* Zn (0001)–SrO-terminated SrTiO3 (001) interface: ML-r²SCAN+rVV10 with HSE06 band edges electron barrier height 0.8 eV
* Re (0001)–diamond-structured C (111) interface: ML-r²SCAN+rVV10 with HSE06 band edges electron barrier height 4.1 eV
* Ag (111)–MgCO3 (10−14) interface: ML-r²SCAN+rVV10 with HSE06 band edges electron barrier height 2.7 eV
* Tl(0001) on B2O3(01−11) (trigonal boria structure): ML-r²SCAN+rVV10 with HSE06 band edges electron barrier height 2.3 eV
* Co (0001)–β-silicon nitride-structured Si3N4 (10−10) interface: ML-r²SCAN+rVV10 with HSE06 band edges electron barrier height 3.6 eV
* Pt(001) on GeO2(101) (rutile structure): ML-r²SCAN+rVV10 with HSE06 band edges electron barrier height 1.1 eV
* Sb(0001) on CaMoO4(112) (scheelite structure): ML-r²SCAN+rVV10 with HSE06 band edges electron barrier height 0.8 eV
* Ni (001)–LaOBr (001) interface: ML-r²SCAN+rVV10 with HSE06 band edges electron barrier height 1.4 eV
* Ag (001)–MgF2 (110) interface: ML-r²SCAN+rVV10 with HSE06 band edges electron barrier height 2.6 eV
* Rh (001)–CaTiO3 (001) interface: ML-r²SCAN+rVV10 with HSE06 band edges electron barrier height 0.6 eV
* CuZn (110)–MgF2 (110) interface: ML-r²SCAN+rVV10 with HSE06 band edges electron barrier height 2.9 eV
* Ti (0001)–Al2SiO5 (001) interface: ML-r²SCAN+rVV10 with HSE06 band edges electron barrier height 2.7 eV
* V (110)–InTaO4 (010) interface: ML-r²SCAN+rVV10 with HSE06 band edges electron barrier height 1.1 eV
* Cu(111) on TiO2(101) (rutile structure): ML-r²SCAN+rVV10 with HSE06 band edges electron barrier height 0.4 eV
* Ir (111)–YTaO4 (−111) interface: ML-r²SCAN+rVV10 with HSE06 band edges electron barrier height 2.4 eV
* Os (0001)–SrF2 (110) interface: ML-r²SCAN+rVV10 with HSE06 band edges electron barrier height 4.2 eV